# Properties predicted by machine learning for possibly hypothetical materials

When monoclinic In2S2Se2Zn (C2) is calculated with ML-r2SCAN shifted to the HSE06 gap, the estimated onset above band gap is 0.08 eV. When triclinic GaInS3SeZn (P1) is calculated with ML-r2SCAN+rVV10 shifted to the HSE06 gap, the estimated onset above band gap is 0.08 eV. When triclinic C16H21AlFN (P-1) is calculated with ML-r2SCAN+rVV10 shifted to the HSE06 gap, the estimated onset above band gap is 0.05 eV. When TiPtPb2WO8 (P-1) is calculated with ML-r2SCAN shifted to the HSE06 gap with spin–orbit coupling, the estimated onset above band gap is 0.45 eV. When K2Cr2TiSe6 (C2/m) is calculated with ML-r2SCAN shifted to the HSE06 gap, the estimated onset above band gap is 0.15 eV. When monoclinic H2HgO12Sc4Si2 (Cc) is calculated with ML-r2SCAN shifted to the HSE06 gap, the estimated onset above band gap is 0.27 eV. We ran ML-r2SCAN+U shifted to the HSE06 gap on tetragonal F7K2Mg2Tl (I4/mmm) and found that its estimated onset above band gap is 0.08 eV. When rhombohedral GdRbSe2 (R-3m) is calculated with ML-r2SCAN+rVV10 shifted to the HSE06 gap, the estimated onset above band gap is 0.44 eV. When tetragonal Ag4Te4Ti (I-42m) is calculated with ML-r2SCAN+rVV10 shifted to the HSE06 gap, the estimated onset above band gap is 0.33 eV. We ran ML-r2SCAN+U shifted to the HSE06 gap on triclinic Cr3F19Sr5 (P1) and found that its estimated onset above band gap is 0.39 eV. When KTl3Zn2F8 (P-3m1) is calculated with ML-r2SCAN shifted to the HSE06 gap, the estimated onset above band gap is 0.08 eV. We ran ML-r2SCAN+rVV10 shifted to the HSE06 gap on monoclinic AsPSr2Zn (P2_1/m) and found that its estimated onset above band gap is 0.48 eV. We ran ML-r2SCAN+rVV10 shifted to the HSE06 gap on rhombohedral Cl6HgPu (R-3) and found that its estimated onset above band gap is 0.15 eV. When cubic Br6K2Se (Fm-3m) is calculated with ML-r2SCAN+rVV10 shifted to the HSE06 gap, the estimated onset above band gap is 0.41 eV. When Rb3YBi2S6 (C2/m) is calculated with ML-r2SCAN+rVV10 shifted to the HSE06 gap, the estimated onset above band gap is 0.45 eV. We ran ML-r2SCAN+U shifted to the HSE06 gap on monoclinic BiMnO6W (Cc) and found that its estimated onset above band gap is 0.17 eV. We ran ML-r2SCAN shifted to the HSE06 gap on triclinic Cu2NiO7ScZn3 (P-1) and found that its estimated onset above band gap is 0.11 eV. We ran ML-r2SCAN+U shifted to the HSE06 gap on rhombohedral AlInO6Rh2 (R3) and found that its estimated onset above band gap is 0.13 eV. We ran ML-r2SCAN+U shifted to the HSE06 gap on monoclinic LaO8P2V (C2) and found that its estimated onset above band gap is 0.51 eV. When hexagonal Cr9Ga3O19Ra (P6_3mc) is calculated with ML-r2SCAN+U shifted to the HSE06 gap, the estimated onset above band gap is 0.16 eV. We ran ML-r2SCAN shifted to the HSE06 gap on triclinic Ca4O19Ta6 (P-1) and found that its estimated onset above band gap is 0.33 eV. When monoclinic GeKSe4Yb (P2_1) is calculated with ML-r2SCAN shifted to the HSE06 gap, the estimated onset above band gap is 0.06 eV. We ran ML-r2SCAN shifted to the HSE06 gap on Na2CdW2O8 (P-1) and found that its estimated onset above band gap is 0.15 eV. When tetragonal Br5ClCs2Ti (I4mm) is calculated with ML-r2SCAN+rVV10 shifted to the HSE06 gap, the estimated onset above band gap is 0.15 eV.